Neither calculated nor measured, every value below is a machine-learned model's estimate of what the named method would find. Some random noise has been added.

With ML-estimated r2SCAN, the bulk-to-interface transfer energy (dopant energy at the best interface site minus that in the semiconductor) for the Ni_i defect at the interface of V on Si(110) (remark: an idealized interface) is -1.7 eV.
Q: What is the ML-estimated r2SCAN solute segregation energy (energy with the dopant at its preferred interface site less that with it in the semiconductor) for interstitial Co at the interface between amorphous Ga0.7La0.3O1.5 and Si(001) (remark: an idealized interface; a learned potential made the glass)? A: about 0.11 eV.
Note that the ML-estimated r2SCAN segregation energy (minimum dopant energy over interface sites minus its energy within the semiconductor) for an interstitial O atom at the interface that Si(001) forms with Pt5Ga3 (remark: an idealized interface) is -0.81 eV.
According to ML-estimated r2SCAN, the segregation energy (energy change on moving the dopant from inside the semiconductor to its most stable interface site) for one Sb atom in place of a host Si atom where Pt3Sn meets Si(001) (remark: an idealized interface) equals -1.17 eV.
Property: interface segregation energy (lowest-energy interface site minus semiconductor bulk site); system: an interstitial Fe atom at the amorphous Al2O3/Si(001) interface (remark: an idealized interface; a learned potential made the glass); ML-estimated r2SCAN value: 0.2 eV.
Next is the Zr/Si(111) heterointerface hosting an extra Al atom between lattice sites (remark: an idealized interface), where ML-estimated r2SCAN puts the energy of segregation (dopant at the optimal interface site minus dopant in the semiconductor) at -2.5 eV.
The value we adopt for the ML-estimated r2SCAN segregation energy (negative when the best interface site is more stable than a site inside the semiconductor) of the S_i defect located at the Ge(111)/ZrGe boundary (remark: an idealized interface) is -0.6 eV.
System: a substitutional N atom at an interface site in the Ti2In5/Si(111) stack (remark: an idealized interface); functional: ML-estimated r2SCAN; bulk-to-interface segregation energy: -3.3 eV.
Based on ML-estimated r2SCAN, the dopant segregation energy (positive if the dopant prefers the semiconductor interior to every interface site) for interstitial Ru at the interface of Si(111) with an overlayer of NbAu2 (relaxed from COD 1510446) (remark: an idealized interface) is estimated at about -1.35 eV.
The predicted segregation energy (energy change on moving the dopant from inside the semiconductor to its most stable interface site) for a single Bi atom replacing Ge where La meets Ge(001) (remark: an idealized interface), using ML-estimated r2SCAN, is -1.96 eV.
Question: For the Pd2Ge (Fe2P type)/Ge(111) heterointerface hosting a single Ag interstitial (remark: an idealized interface), what is the dopant segregation energy in ML-estimated r2SCAN? Answer: -1.7 eV.
According to ML-estimated r2SCAN, the energy of segregation (dopant at the optimal interface site minus dopant in the semiconductor) for a single Pt interstitial where amorphous SiO2 meets SiGe3(001) (remark: an idealized interface; a learned potential made the glass) equals about -0.9 eV.
Note that the ML-estimated r2SCAN best-site segregation energy (interface minus semiconductor interior) for the Ru_i defect at the boundary between Si(111) and a film of LaOs2 (remark: an idealized interface) is about -1.81 eV.
